Approximate values from a learned model for possibly hypothetical materials (not calculations)

ML-r2SCAN and r2SCAN+rVV10 run on AgInGa4Te8 (C2) finished: clamped-ion polarisability = 79 Å³ per formula unit
ML-r²SCAN run on Sr2BeO3 (Pmma) finished: clamped-ion polarisability = 8 Å³ per formula unit